Estimates, from a fitted model

Columns: ML-estimated thermal conductivity [W/(m K)]; ML-estimated thermal expansion coefficient [10⁻⁶ K⁻¹]; ML-estimated bulk modulus [gigapascals]; ML-estimated melting point T_m [kelvins]
ScErO₃ (R-3c, #167), 3.23 8.0 170 2423
K₃Bi₂I₆F₃, 0.367 32.1 18 743
CeCo5N3, 4.57 11.6 210 1535
Yb2Er2Y2Si6O21, 4.09 3.5 150 2173
PrMg2P2, 6.6 11.5 64 1876
TlNdO0.05Se1.95, 0.86 14.7 39 1453
EuSe₀.₆₄S₀.₃₆, 2.39 14.1 54 2049
PdSe₀.₉₉Sb₁.₀₁, 12.3 12.8 90 1057
CaZrTe₃, 0.93 15.9 37 1483
AuI₃, 0.71 35.3 13 504
AgTe5, 8.3 19.5 33 652
Pr₃SbO₇, 1.65 9.4 140 2213
KRbO, 1.47 29.1 30 905
Sr₂NiTe₃, 1.00 18.0 37 1391
Ca₈Sn₃Ge, 0.96 19.2 36 1568
CrAs₂, 6.4 11.8 120 1324